Machine-learning estimates, not calculations

ML-DFT-r2SCAN gives N migration by the interstitial mechanism in SiC [P63mc] (4H, charge +1) a migration barrier of 2.48 eV.

estimated DFT-HSE06 predicts that the complex formed by an interstitial F atom and an interstitial Mn atom in monoclinic hafnium oxide [P21/c] (remark: shallow levels aren't counted) has an ε(-/0) − Ev of 3.76 eV.